Estimates from a network trained on simulations for known or invented materials

With ML-r²SCAN+rVV10, we obtain for (PO2)ClO4 (P-3c1) a m$_h$ of 6.4 mₑ.